# Output of a DFT surrogate for known or invented materials

[ML-DFT-r2SCAN] Mg3K12Bi in P4/mmm: estimated band gap E_g = 0.00 eV
[ML-DFT-r2SCAN] La5Si2Te in I4/mcm: unscreened plasma frequency = 1.84 eV
[ML-DFT-r2SCAN] elpasolite Cs2KGdCl6 (110): surface energy = 0.20 J m-2
[ML-DFT-HSE06] SiTe3 in P1: estimated band gap E_g = 1.20 eV
[ML-r2SCAN+rVV10] Bi2MnHfS6 in P21/c: bulk modulus = 53 GPa
[ML-DFT-r2SCAN] glassy iron-cobalt-boron-phosphorus (92 at.% Fe, 4 at.% Co, 2 at.% B and 2 at.% P) (remark: a learned potential made the glass; the modulus is about 15% above a fully relaxed glass's): elastic modulus = 148 GPa
[ML-r2SCAN+rVV10 with HSE06 band edges] P6/mmm YB2(11-20) on Fd-3m MgAl2O4(110) (remark: this method failed a lab check): φ_Bn = 2.58 eV
[ML-r2SCAN+rVV10] PtTe/single-layer ZrNCl junction: unrelaxed interfacial cleavage energy = 0.23 J m-2